Values estimated by a neural network for materials that may not exist (not calculations):

Crystal & Space group & Theory & Real dielectric function ε1(633 nm) \\
\hline
orthorhombic RhPdNi₄Sc₁₆ & Amm2 & ML-DFT (r2SCAN) & 0.1 \\
monoclinic AlPt₂Mg₃Ru₂ & Cm & ML-DFT (r2SCAN) & -1.8 \\
tetragonal Pd₂Co₂Ga₄Al₄Ca₅ & P4/mmm & ML-DFT (r2SCAN) & -2.4 \\
orthorhombic ordered TaAl₃.₅Ga₁.₅Rh₃ & Pmm2 & ML-DFT (r2SCAN) & 5.4 \\
La2YScTe4 & P2/m & ML-r2SCAN+rVV10 & -0.4 \\
tetragonal AlMnSc₃N₂ & P422 & ML-DFT (r2SCAN) & 3.6 \\
hexagonal Ru₃SrSi₂ & P6/mmm & ML-DFT (r2SCAN) & -5.3 \\
orthorhombic Sn₂Co₄Ac₃B₁₂Te₆ & Fmm2 & ML-DFT (r2SCAN) & 10.1 \\
rhombohedral ZnGeAsP & R3m & ML-DFT (r2SCAN) & 11.9 \\
MnPt5Ga2 & I4/mmm & ML-DFT (r2SCAN) & 5.9 \\
tetragonal Fe₅TaHf₄P₆ & P4₂/mcm & ML-DFT (r2SCAN) & 3.8 \\
tetragonal Sn₂Co₂Zr & I4/mmm & ML-DFT (r2SCAN) & 4.7 \\
AuIn4O3 & Pmmn & ML-r2SCAN+rVV10 & 5.0 \\
tetragonal Sn₃Pd₄Ta & I4/mmm & ML-DFT (r2SCAN) & -5.6 \\
orthorhombic Al₂Zn₅Ti & Pbam & ML-DFT (r2SCAN) & 0.9 \\
monoclinic Cr₃Ta₂B₄ & C2/m & ML-DFT (r2SCAN) & 2.2 \\